ML-r2SCAN gives Ba3Zn2In4Pd2Rh6 (C2/m) an absorption cross section per unit volume of a small sphere in water from 700 to 1350 nm of 5.37 μm²/μm³.

ML-r2SCAN gives Hf2InGe3Mo8Au4 (P4/mmm) an absorption cross section per unit volume of a small sphere in water from 700 to 1350 nm of 3.75 μm²/μm³.

ML-r2SCAN gives HfNbTi2 (P4/mmm) an absorption cross section per unit volume of a small sphere in water from 700 to 1350 nm of 4.60 μm²/μm³.

ML-r²SCAN+rVV10 gives copper bismuth telluride (Cu2BiTe) (Pbcm) an absorption cross section per unit volume of a small sphere in water from 700 to 1350 nm of 4.89 μm²/μm³.

ML-r2SCAN predicts that intermetallic HfRhSn (Pmma) has an absorption cross section per unit volume of a small sphere in water from 700 to 1350 nm of 3.75 μm²/μm³.

ML-r2SCAN predicts that niobium germanide (Nb2Ge) (P63/mmc) has an absorption cross section per unit volume of a small sphere in water from 700 to 1350 nm of 4.05 μm²/μm³.

ML-r2SCAN gives intermetallic Li3Mg2Pd3 (P63/mcm) an absorption cross section per unit volume of a small sphere in water from 700 to 1350 nm of 3.60 μm²/μm³.

ML-r2SCAN predicts that intermetallic MnPdPtAl (F-43m) has an absorption cross section per unit volume of a small sphere in water from 700 to 1350 nm of 5.44 μm²/μm³.

ML-r2SCAN predicts that RuSc4Ni5 (P4/mmm) has an absorption cross section per unit volume of a small sphere in water from 700 to 1350 nm of 6.34 μm²/μm³.

ML-r2SCAN gives calcium rhodium aluminum silicide (Ca3RhAl3Si2) (P-62m) an absorption cross section per unit volume of a small sphere in water from 700 to 1350 nm of 6.39 μm²/μm³.

ML-r2SCAN gives Hf3CdAu4C5 (R-3m) an absorption cross section per unit volume of a small sphere in water from 700 to 1350 nm of 6.28 μm²/μm³.

ML-r2SCAN predicts that intermetallic Sc3Pt2Ag (P4/mmm) has an absorption cross section per unit volume of a small sphere in water from 700 to 1350 nm of 6.39 μm²/μm³.

ML-r2SCAN predicts that lanthanum nickel gold germanide (La2Ni4AuGe3) (P-4m2) has an absorption cross section per unit volume of a small sphere in water from 700 to 1350 nm of 6.78 μm²/μm³.

ML-r2SCAN gives PrW4Si2 (Cmmm) an absorption cross section per unit volume of a small sphere in water from 700 to 1350 nm of 4.74 μm²/μm³.

ML-r2SCAN predicts that zirconium iridium silicide (Zr2IrSi) (P21/m) has an absorption cross section per unit volume of a small sphere in water from 700 to 1350 nm of 5.45 μm²/μm³.

ML-r2SCAN predicts that intermetallic In5Sn10BiPd2 (P2/m) has an absorption cross section per unit volume of a small sphere in water from 700 to 1350 nm of 2.02 μm²/μm³.

ML-r2SCAN predicts that Ge2Mg6Zr (P6/mmm) has an absorption cross section per unit volume of a small sphere in water from 700 to 1350 nm of 4.46 μm²/μm³.

ML-r2SCAN gives LaPd2P2 (P4/nmm) an absorption cross section per unit volume of a small sphere in water from 700 to 1350 nm of 8.43 μm²/μm³.

ML-r2SCAN predicts that zirconium niobium arsenide (ZrNb2As) (Cmcm) has an absorption cross section per unit volume of a small sphere in water from 700 to 1350 nm of 4.46 μm²/μm³.

ML-r2SCAN predicts that LaSb11Mo (P-3m1) has an absorption cross section per unit volume of a small sphere in water from 700 to 1350 nm of 2.73 μm²/μm³.

ML-r2SCAN predicts that Cu5Co7Ga3Zr3Ba2 (P4/mmm) has an absorption cross section per unit volume of a small sphere in water from 700 to 1350 nm of 5.04 μm²/μm³.

ML-r2SCAN predicts that intermetallic TiAu5In (I-4m2) has an absorption cross section per unit volume of a small sphere in water from 700 to 1350 nm of 3.98 μm²/μm³.

ML-r²SCAN+rVV10 gives manganese iridium selenide (Mn3IrSe8) (Pmm2) an absorption cross section per unit volume of a small sphere in water from 700 to 1350 nm of 5.05 μm²/μm³.

ML-r2SCAN gives intermetallic Ba2Au3Mn5 (Ibam) an absorption cross section per unit volume of a small sphere in water from 700 to 1350 nm of 6.11 μm²/μm³.

ML-r2SCAN gives Sr14Ti2Zn8Tc21Ge28Au3 (P-4m2) an absorption cross section per unit volume of a small sphere in water from 700 to 1350 nm of 4.98 μm²/μm³.

ML-r2SCAN gives thorium iridium selenide (ThIr3Se2) (P6/mmm) an absorption cross section per unit volume of a small sphere in water from 700 to 1350 nm of 4.30 μm²/μm³.

ML-r2SCAN predicts that intermetallic CaYAu2Zn2 (P-3m1) has an absorption cross section per unit volume of a small sphere in water from 700 to 1350 nm of 5.21 μm²/μm³.

ML-r2SCAN gives SrAlCu2 (R3m) an absorption cross section per unit volume of a small sphere in water from 700 to 1350 nm of 4.86 μm²/μm³.

ML-r2SCAN gives intermetallic Ca6Ag5Ir (Cmmm) an absorption cross section per unit volume of a small sphere in water from 700 to 1350 nm of 5.60 μm²/μm³.

ML-r2SCAN gives Au12Pd3Mo6Ni5Cu2 (Cmmm) an absorption cross section per unit volume of a small sphere in water from 700 to 1350 nm of 3.56 μm²/μm³.

ML-r²SCAN+rVV10 gives ordered SnP0.8As0.2 (I4/mmm) an absorption cross section per unit volume of a small sphere in water from 700 to 1350 nm of 4.73 μm²/μm³.

ML-r2SCAN predicts that uranium arsenide (U3As4) (I-43d) has an absorption cross section per unit volume of a small sphere in water from 700 to 1350 nm of 4.23 μm²/μm³.